Estimates from a network trained on simulations for real and hypothetical materials

ML-r2SCAN meta-GGA run on Nb2SiO7 (P-1), at 300 K finished: monoisotopic lattice thermal conductivity = 6.6 W/(m K)
ML-r2SCAN meta-GGA run on molybdenum in aluminum at 700 K finished: grain boundary segregation free energy = -0.34 eV
ML-r2SCAN meta-GGA run on triclinic AlGa8In7Se8Te8 (P1, No. 1) finished: optical permittivity ε_opt = 9.0
an ML model of a dielectric-dependent hybrid+SOC run on PbZr0.25Ti0.75O3/SrHf0.5Ge0.5O3, strained to LaAl0.5Y0.5O3 (001) (remark: this method failed a lab check) finished: band offset VBM(first layer) − VBM(second layer) = 1.43 eV